Estimates from a network trained on simulations for materials that may not exist (not simulated directly).

Formula, Space group, Method, Electronic permittivity
CsLaSmBP4O15, Cc, ML-r²SCAN, 2.76
Ba2As2Te2O11, P21/m, ML-HSE, 3.31
CaCd3Te2S2, Pmn21, ML-r2SCAN and r2SCAN+rVV10, 5.62
TlAuCl3, I4/mmm, ML-HSE, 7.23